Surrogate-model predictions

Formula & Symmetry & Case & Theory & Migration barrier [eV] \\
\hline
CdTe & F-43m & N migration by the interstitial mechanism, zinc-blende, charge 0 & ML-DFT (r2SCAN) & 0.82 \\
orthorhombic yttrium fluoride & - & interstitial Co diffusion, q=0 & ML-DFT (r2SCAN) & 0.65 \\
3C-silicon carbide & - & diffusion of the Sn$_{\mathrm{Si}}$-V$_{\mathrm{Si}}$ complex, q=0 & surrogate hybrid DFT (HSE06) & 6.1 \\
cuprite cuprous oxide & - & interstitial Zn diffusion, q=+2 & surrogate DFT (r2SCAN) & 0.22 \\
rutile tin dioxide & - & interstitial Mo diffusion, q=+2 & estimated DFT (r2SCAN) & 1.22 \\
fluorite-type calcium fluoride & - & diffusion of the N$_{\mathrm{F}}$-V$_{\mathrm{F}}$ complex, q=-1 & ML-predicted DFT (r2SCAN) & 1.46 \\
GaSb & F-43m & Cu migration by the interstitial mechanism, zinc-blende, charge 0 & ML-DFT (r2SCAN) & 0.25 \\
rhombohedral lithium tantalate & - & interstitial Sr diffusion, q=+2 & ML-estimated DFT (r2SCAN) & 1.92 \\